Estimates, from a fitted model

Columns: ML-estimated optical refractive index; ML-estimated static dielectric constant ε_s; ML-estimated thermal conductivity [W/(m K)]; ML-estimated hardness [GPa]
K$_2$Re$_{0.9}$Ir$_{0.1}$Br$_6$ 1.97 7.5 0.62 0.8
Tl$_3$Al$_2$Rb$_6$Cl$_{21}$ 1.64 6.3 0.65 0.69
ZnAsO$_4$·H$_2$O 1.69 7.6 2.4 4.0
ZnH$_4$NF$_3$ 1.46 6.4 1.9 1.5
AlBaSbO$_5$ 1.81 12.2 2.8 6.5
Cr0.4V0.6O2 2.14 9.0 5.5 8
YTmO3 1.94 16.5 4.1 7.9
Nb$_2$SrBa$_3$TeO$_{12}$ 2.06 23.6 1.1 6.2